crystal; space group; case; theory; remark; result
a-SiO2/a-HfO2 interface with Eu–W oxide interlayer (cation ratio 50:50); -; -; ML-r2SCAN; "a learned potential made the glass; this method failed a lab check; the HfO2 is largely crystalline"; Vth shift -0.291 V
melt-quenched amorphous Ti-La-Al-O (cation ratio Ti:La:Al = 54:27:19); -; -; ML-r2SCAN; a learned potential made the glass; εs 22.8
RbCaAl3Si5O16 (0001) surface; P3, trigonal; from the bulk band edges; ML-r2SCAN; -; ionization potential (IP) 5.68 eV
Ti3Ga on InAlAs2(001); -; -; ML-r2SCAN; -; interfacial energy σ 0.10 J/m²
calcium iodide; C2/m, monoclinic; -; ML-r2SCAN+U+rVV10 and HSE06; -; static k value 6.13
melt-quenched amorphous La30.5Al16.4O18.6N34.5; -; -; ML-r2SCAN+rVV10; a learned potential made the glass; mass density 5.51 g/cm3
Ag2GeOS2 (001) surface; Imm2, orthorhombic; -; ML-r2SCAN; -; specific surface energy 0.27 J/m²
RhIrB2; Pmma, orthorhombic; neutral rhodium vacancy (VRh), Rh-rich; ML-r2SCAN; -; ΔEf 1.85 eV
melt-quenched amorphous Sb-Se-As (40 at.% Se and 4 at.% As, balance Sb); -; -; ML-r2SCAN+rVV10; a learned potential made the glass; energy of formation from the elements -0.07 eV/atom
LuSc3O6; Ia-3, cubic; 300 K; ML-r2SCAN; -; isotopically pure lattice thermal conductivity 9.8 W/mK
YCuPO; P4/nmm, tetragonal; -; ML-r2SCAN; -; bulk modulus K 99 GPa
Fe7Ge2 (011) surface; P2_1/m, monoclinic; -; ML-r2SCAN; -; specific surface energy 1.83 J/m²
SbAsRu3; P21/m; -; ML-r2SCAN+rVV10; -; bulk modulus K 188 GPa
tetragonal dititanium nitride (111) on a cubic beryllium sulfide (110) substrate; -; -; ML-r2SCAN+rVV10; this method failed a lab check; interfacial work of separation 1.87 J/m²
orthorhombic cesium dihydrogen arsenate; -; -; ML-HSE06; -; electronic dielectric constant 2.38
HgMg2Te3; Cmc2_1, orthorhombic; tellurium-on-mercury antisite defect (TeHg); ML-DD-RSH-CAM; further charges may be stable; trap level Et − Ev (0/+1) 0.77 eV